Machine-learning estimates, not calculations

Crystal & Method & Remark & Work per unit area to separate the interface into two free surfaces [J m⁻²] \\
\hline
Pm-3m TmAu(110) on I-42m Cu2ZnSiTe4(110) & surrogate r2SCAN+rVV10 & this method failed a lab check: work of separation & 1.6 \\
Ta(111) (Im$\bar{3}$m)/Ni$_2$B(110) (I4/mcm) interface & surrogate r2SCAN+rVV10 & - & 5 \\
P-31m Ta2N(0001) on Fm-3m HfB12(111) & surrogate r2SCAN+rVV10 & - & 8.8 \\
LuIr$_2$(110) (Fd$\bar{3}$m)/FeCo(110) (Pm$\bar{3}$m) interface & surrogate r2SCAN+rVV10 & - & 4 \\